Estimated by a model fitted to DFT

surrogate r2SCAN+rVV10 run on Mo2C(101) [Pbcn] on top of Zn(0001) [P6_3/mmc] finished: W_sep = 2.97 J/m^2
surrogate r2SCAN+rVV10 run on Co2Si(100) [Pnma] on top of Ca3BiN(110) [Pm-3m] (remark: this method failed a lab check: work of separation) finished: W_sep = 1.77 J/m^2
surrogate r2SCAN+rVV10 run on Cu(111) [Fm-3m] on top of MoP(10-11) [P-6m2] finished: W_sep = 3.32 J/m^2
surrogate r2SCAN+rVV10 run on TiRe(111) [Pm-3m] on top of In(101) [I4/mmm] finished: W_sep = 3.22 J/m^2
surrogate r2SCAN+rVV10 run on Pnma SrNbO3(101) on Pnma Ir2Si(100) finished: W_sep = 3.34 J/m^2
surrogate r2SCAN+rVV10 run on F-43m ZnTe(110) on I-42m Cu2ZnGeS4(110) finished: W_sep = 0.66 J/m^2
surrogate r2SCAN+rVV10 run on I4/mmm TiH2(101) on C2/m Ni3Sn4(20-1) finished: W_sep = 1.7 J/m^2
surrogate r2SCAN+rVV10 run on Tl2O(0001) [R-3m] on top of ZnSiO3(100) [C2/c] finished: W_sep = 0.79 J/m^2
surrogate r2SCAN+rVV10 run on Mo3B2(110) [P4/mbm] on top of NdHg(110) [Pm-3m] finished: W_sep = 3.19 J/m^2
surrogate r2SCAN+rVV10 run on CoSi(100) [P2_13] on top of YF3(010) [Pnma] (remark: this method failed a lab check: work of separation) finished: W_sep = 0.44 J/m^2
surrogate r2SCAN+rVV10 run on I-42d CuGaSe2(101) on P-3m1 SnSe2(0001) finished: W_sep = 0.27 J/m^2
surrogate r2SCAN+rVV10 run on TiS3(001) [P2_1/m] on top of Bi2O2Se(103) [I4/mmm] finished: W_sep = 0.35 J/m^2
surrogate r2SCAN+rVV10 run on Pm-3m TbMg(100) on Amm2 BaTiO3(100) (remark: this method failed a lab check: work of separation) finished: W_sep = 2.77 J/m^2
surrogate r2SCAN+rVV10 run on YSi2(10-10) [P6/mmm] on top of CsCl(100) [Pm-3m] (remark: this method failed a lab check: work of separation) finished: W_sep = 0.42 J/m^2
surrogate r2SCAN+rVV10 run on Au(001) on LiF(110) (rock salt structure) (remark: this method failed a lab check: a work of adhesion's change between two substrates) finished: W_sep = 0.5 J/m^2
surrogate r2SCAN+rVV10 run on Zr5Al3C(10-10) [P6_3/mcm] on top of YSi2(001) [I4_1/amd] finished: W_sep = 3.07 J/m^2
surrogate r2SCAN+rVV10 run on I4/mmm Na4OI2(001) on Fm-3m BaSe(100) finished: W_sep = 0.46 J/m^2
surrogate r2SCAN+rVV10 run on I41/amd MoB(001) on Fm-3m BaF2(111) (remark: this method failed a lab check: work of separation) finished: W_sep = 0.68 J/m^2
surrogate r2SCAN+rVV10 run on RbTmS2(0001) [R-3m] on top of SnSe2(0001) [P-3m1] finished: W_sep = 0.39 J/m^2
surrogate r2SCAN+rVV10 run on CeO2(111) [Fm-3m] on top of Sr3SiO(100) [Pnma] finished: W_sep = 1.29 J/m^2
surrogate r2SCAN+rVV10 run on Ba2ZrO4(001) [I4/mmm] on top of LaSF(101) [P4/nmm] finished: W_sep = 0.55 J/m^2
surrogate r2SCAN+rVV10 run on Im-3m Cs(110) on Cmcm NaAlF4(010) (remark: this method failed a lab check: work of separation) finished: W_sep = 0.26 J/m^2
surrogate r2SCAN+rVV10 run on BaF2(111) [Fm-3m] on top of SnO(001) [P4/nmm] finished: W_sep = 0.25 J/m^2
surrogate r2SCAN+rVV10 run on CsAu(110) [Pm-3m] on top of GeS(001) [Pnma] finished: W_sep = 0.62 J/m^2